# Approximate values from a learned model for known or invented materials

We ran ML-r2SCAN+rVV10 on Ti0.46Zr0.22Ta0.21Al0.11O2.05 glass (remark: a learned potential made the glass) and found that its elastic modulus (E) is 120 GPa.

We ran ML-r2SCAN+rVV10 on Mg0.31Sn0.29Ge0.27B0.13O1.625 glass (remark: a learned potential made the glass) and found that its elastic modulus (E) is 102 GPa.

We ran ML-r2SCAN+rVV10 on C66H15O7Si12 glass (density 2.606 g/cm³) (remark: a learned potential made the glass) and found that its elastic modulus (E) is 264 GPa.

When Ag21S14Se65 glass is calculated with ML-r2SCAN+rVV10 (remark: a learned potential made the glass), the elastic modulus (E) is 24 GPa.

We ran ML-r2SCAN+rVV10 on Al0.51Si0.37Zr0.12O1.745 glass (remark: a learned potential made the glass) and found that its elastic modulus (E) is 106 GPa.

We ran ML-r2SCAN+rVV10 on amorphous Al50Hf50 oxynitride with 45% N (remark: a learned potential made the glass) and found that its elastic modulus (E) is 170 GPa.

We ran ML-r2SCAN+rVV10 on Si0.89Mg0.11OxNy glass (N/(N+O) = 0.05) (remark: a learned potential made the glass) and found that its elastic modulus (E) is 78 GPa.

When amorphous tungsten aluminum tantalum oxide (Al/(W+Al+Ta) = 0.35, Ta/(W+Al+Ta) = 0.08) is calculated with ML-r2SCAN+rVV10 (remark: a learned potential made the glass), the elastic modulus (E) is 49 GPa.

When As15Ge45Te40 glass is calculated with ML-r2SCAN+rVV10 (remark: a learned potential made the glass), the elastic modulus (E) is 32 GPa.

When amorphous Bi80Lu20 oxide is calculated with ML-r2SCAN+rVV10 (remark: a learned potential made the glass), the elastic modulus (E) is 47 GPa.

We ran ML-r2SCAN+rVV10 on C56H19Zr25 glass (density 2.626 g/cm³) (remark: a learned potential made the glass) and found that its elastic modulus (E) is 267 GPa.

When Sn0.74Ga0.2Hf0.06O1.9 glass is calculated with ML-r2SCAN+rVV10 (remark: a learned potential made the glass), the elastic modulus (E) is 132 GPa.

We ran ML-r2SCAN+rVV10 on Hf0.57Zr0.33La0.1OxNy glass (N/(N+O) = 0.35) (remark: a learned potential made the glass) and found that its elastic modulus (E) is 144 GPa.

We ran ML-r2SCAN+rVV10 on Ge0.47Si0.29Sr0.24O1.76 glass (remark: a learned potential made the glass) and found that its elastic modulus (E) is 60 GPa.

We ran ML-r2SCAN meta-GGA on amorphous Fe74Co18Nb8 (remark: a learned potential made the glass; the modulus is about 15% above a fully relaxed glass's) and found that its elastic modulus (E) is 151 GPa.

When H0.6C0.16Si0.14N0.1 glass (density 2.217 g/cm³) is calculated with ML-r2SCAN+rVV10 (remark: a learned potential made the glass), the elastic modulus (E) is 124 GPa.